Estimated by a model fitted to DFT

Cu2CdSiS4(010) [Pmn2_1] on CsCuO(110) [Cmcm] | ML-estimated r²SCAN+rVV10 | work of separation 0.3 J/m2
Co(100) [Fm-3m] on BaSnF6(11-20) [R-3] | ML-estimated r²SCAN+rVV10 (remark: this method failed a lab check: work of separation) | work of separation 0.3 J/m2